Learned estimates of DFT results for possibly hypothetical materials (not simulated directly).

formula	space group	method	SOC-corrected r2SCAN band gap [eV]
orthorhombic Sc2CdS4	No. 63	ML-r²SCAN+SOC	1.41
orthorhombic CsClO4	No. 62	ML-r²SCAN+SOC	6.72
monoclinic C7H6Rh2	No. 4	ML-r²SCAN+SOC	0.94
monoclinic Zn7Mg3F20	No. 10	ML-r²SCAN+SOC	4.91